Rough figures, taken from calculations and perturbed at random

compound; space group; case; theory; remark; result
zinc-blende SiGe; -; Ga–Ga complex (GaSi–GaSi), ordered alloy structure; approximate HSE06; -; binding energy (positive if they attract) (Ga_Si(-1) + Ga_Si(-1) + 2 h⁺ → Ga_Si–Ga_Si(0)) -0.15 eV
monoclinic hafnium dioxide; P2₁/c; Nb–F complex (Nb_{Hf}–Fᵢ); approximate HSE06; Nb_Hf–F_i can rearrange into a lower defect; transition level above valence band (+1/0) 0.61 eV
zinc-blende boron arsenide; -; diffusion of interstitial Cl, singly negative; approximate r2SCAN; -; migration barrier (in all three dimensions) 1.94 eV
HfZrO4; Pc; Ga on Hf's site next to Mg on Hf's site, an ordered alloy; approximate HSE06; the host may rearrange around Ga_Hf–Mg_Hf(-1); transition level above valence band (-1/-3) 1.31 eV